* rhombohedral Cu3NiP4H10O19 (R3m, #160): ML-r2SCAN+U+rVV10 energy offset of the next same-spin conduction band 0.03 eV